According to ML-HSE06+SOC, the InAlN (In fraction 0.1875)/In0.0625Al0.0625Ga0.875N heterojunction (substrate: In0.125Ga0.875N(0001)) (remark: this method failed a lab check) has a CBO (second layer − the first layer) of -0.47 eV.
According to ML-HSE06+SOC, the InGaAs (In fraction 0.375)/Al0.875Ga0.125As0.8125P0.1875 heterojunction (substrate: GaAs(001)) (remark: this method failed a lab check) has a CBO (second layer − the first layer) of 0.42 eV.